Machine-learning estimates, not calculations

[surrogate HSE06] HfZrO4 (Pc), complex of a F atom occupying an O site and Fe on the Hf site, an ordered alloy (remark: shallow levels aren't counted): thermodynamic +1/0 level above the valence band = 0.86 eV
[ML-predicted HSE06] 4H-SiC (P63mc), Ga_C-O_C pair (remark: shallow levels aren't counted): transition level above valence band (0/-1) = 2.49 eV
[estimated HSE06] HfO2 (Pca21), tungsten on the hafnium site next to tungsten substituting for hafnium: Fermi-level-dependent binding energy at the conduction band's bottom = -2.06 eV
[estimated HSE06] wurtzite AlN, titanium replacing an aluminum atom beside a tin atom occupying an aluminum site: binding energy of the complex formed via Sn_Al(-1) + Ti_Al(-1) → Sn_Al–Ti_Al(-2) = 0.23 eV
[estimated HSE06] rhombohedral LaAlO3, Ga_O substitutional defect and one Cd atom in place of a host Al atom side by side (remark: shallow levels aren't counted): position of the -1/-2 level above the VBM = 3.52 eV
[surrogate HSE06] monoclinic ZrO2 (P21/c), Al on Zr's site next to interstitial K (remark: shallow levels aren't counted): transition level for +1/0 relative to the VBM = 0.68 eV
[ML-estimated HSE06] cubic Y2O3, Hf_Y-Zn_Y pair: charge-conserving binding energy for Hf_Y(+1) + Zn_Y(+1) → Hf_Y–Zn_Y(+2) = 0.08 eV
[ML-estimated HSE06] sinoite (Si2N2O), one In atom in place of a host Si atom in the first coordination shell of C substituting for O: binding energy with the Fermi level at the conduction band's bottom = -1.39 eV
[ML-estimated HSE06] α-Al2O3, 1NN complex of substitutional Te on the O site with the O monovacancy: binding energy (positive if they attract) (Te_O(0) + v_O(+1) → Te_O–v_O(+1)) = 1.41 eV
[estimated r2SCAN] rutile GeO2, interstitial Co atom in charge state +1: kinetic barrier to long-range diffusion = 0.58 eV
[estimated HSE06] wurtzite GaN, substitutional C on the N site and Hf on the Ga sublattice on neighbouring sites: binding energy (positive if they attract) (C_N(-1) + Hf_Ga(+1) → C_N–Hf_Ga(0)) = 0.5 eV
[surrogate HSE06] α-quartz SiO2, Mg-on-Si substitution as a nearest neighbour of an extra N atom between lattice sites: binding energy for all-neutral constituents = 3.91 eV